In place of calculations or measurements, all entries below give a machine-learned model's estimate of what the named method would yield. Some random noise has been added.

We consider the CuAu(101)/Ta2C(01-11) (anti-CdI2 structure) interface with C at 1.9 atoms per nm² (remark: not checked against measurements), for which the ML-predicted r2SCAN relaxed separation work is 2.4 J/m2.
Density functional theory with ML-predicted r2SCAN puts the relaxed film-substrate work of separation for the interface between Pt(001) and fluorite-type SrF2(111) containing 6.1 atoms/nm² of H (remark: not checked against measurements) at about 0.2 J/m².
Note on a film of Ir(111) on B-ended aluminium diboride-type VB2(0001) with a sheet density of 5.6e14 C atoms per cm² at the interface (remark: not checked against measurements): work of separation with ML-predicted r2SCAN is about 2.2 J/m2.
Within ML-predicted r2SCAN, the work of separation (relaxed, with the impurity staying on whichever surface gives the lower energy) for the Ag(001)/anti-rutile-type Ti2N(101) interface after the addition of Cl impurities at 2.3e14 cm⁻² (remark: not checked against measurements) comes to 0.7 J/m2.
Result for the Co(0001)/baddeleyite-type ZrO2(-111) junction incorporating 3.4 atoms of Cl per square nanometre (remark: not checked against measurements), ML-predicted r2SCAN level, work of separation (relaxed, with the impurity staying on whichever surface gives the lower energy): 0.0 J/m².
[ML-predicted r2SCAN] The work of separation after relaxation for Cu(001)/C-ended WC(0001) (tungsten carbide structure) with a sheet density of 1.3e15 Si atoms per cm² between film and substrate (remark: not checked against measurements) is 2.84 J/m2.
For the relaxed separation work (lower of the values for leaving the impurity on the film or on the substrate) of a layer of Au(001) on a substrate of RuSi(110) (caesium chloride structure) with 1.1e15 C atoms per square centimetre sandwiched between them (remark: this method has passed no lab check, and failed one on pairs that react), ML-predicted r2SCAN+rVV10 yields about 1.2 J/m2.
Property: work of separation; system: WC-ended W2C(110) (ζ-Fe2N structure) covered first with 1.3e15 Ti atoms per square centimetre and then with W(110) (remark: this method has passed no lab check, and failed one on pairs that react); ML-predicted r2SCAN+rVV10 value: 5.0 J/m².
With the ML-predicted r2SCAN functional, the relaxed work of separation (cost per unit area of detaching the film, with the impurity on the more favourable face) for an overlayer of Cr(110) on Sn-ended Zr2SnC(0001) (211 MAX structure) with Al at an areal density of 10.2 nm^-2 at the buried interface (remark: not checked against measurements) works out to 2.2 J/m².
In ML-predicted r2SCAN, the film-substrate work of separation (including relaxation, with the impurity remaining on the surface where it is more stable) associated with Sb(0001) on Al2O3(100) (β-gallia structure) with 7.2e14 atoms/cm² of O trapped beneath the film (remark: not checked against measurements) is 0.2 J/m2.
Result for TiSi-ended Ti5Si3(10-11) (Mn5Si3 structure) coated with In(101), with O impurities at 1.1e15 cm⁻² at the boundary (remark: this method has passed no lab check, and failed one on pairs that react), ML-predicted r2SCAN+rVV10 level, work of separation: 0.7 J/m².
For Au(111) on rutile-type RuO2(100) with 9.3 atoms of H per square nanometre where the two meet (remark: this method has passed no lab check, and failed one on pairs that react), the ML-predicted r2SCAN+rVV10 relaxed work of separation is about 0.4 J/m2.
We report the ML-predicted r2SCAN relaxed separation energy per unit area for the Ir(111)/V-ended aluminium diboride-type VB2(0001) junction incorporating a sheet density of 1.3e15 Cl atoms per cm² (remark: not checked against measurements) as 0.2 J/m2.
Checked the ML-predicted r2SCAN+rVV10 relaxed interfacial work of separation for a film of Pb(111) on V-ended V2AlC(0001) (211 MAX structure) with 9.6e14 C atoms per square centimetre at the interface (remark: this method has passed no lab check, and failed one on pairs that react) and got 1.6 J/m2.
Going by ML-predicted r2SCAN+rVV10, the work of separation (relaxed, with the impurity staying on whichever surface gives the lower energy) for W(110) in contact with TaN-ended ε-Fe2N-type Ta2N(10-11) across an interface containing 2.8e14 B atoms per square centimetre (remark: this method has passed no lab check, and failed one on pairs that react) should be about 3.9 J/m².
The entry for Sn(100)/C49-type TiSi2(001) with C impurities at 6.3e14 cm⁻² between film and substrate (remark: not checked against measurements) records the ML-predicted r2SCAN relaxed adhesion energy (work per area to split the interface, minimized over which surface keeps the impurity) as 0.21 J/m².
